A fitted model's guesses for known or invented materials:

W2FeZn3Nb2 (P21) | ML-r2SCAN | ΔE_f with SOC: -0.02 eV per atom
TiPt9Zn2 (P4/mmm) | ML-r2SCAN | imaginary part of the interband dielectric function at 0.75 eV: 40.1